A fitted model's guesses for real and hypothetical materials (not simulated directly):

DyH$_2$(111)/hexagonal ZnS(10-10) [4H polytype] junction by ML-r2SCAN+rVV10 (remark: this method failed a lab check) -> W$_{sep}$ 1.1 J m⁻²